# ML estimates for real and hypothetical materials

[ML-r2SCAN meta-GGA] Ga5Mg2Si5C3N9 (space group P-1), interchange of one C atom and one N atom, charge: 0: energy cost of swapping two nearby atoms = 0.50 eV
[ML-r2SCAN meta-GGA] PtRuFeGe (space group Pmn21), interchange of one Ru atom and one Pt atom, charge: 0: energy cost of swapping two nearby atoms = 0.02 eV